Within ML-r2SCAN+rVV10, BiSbTe glass (atomic ratio Bi:Sb:Te = 37:23:40) (remark: a learned potential made the glass) is found to have a modulus of elasticity of 25 GPa.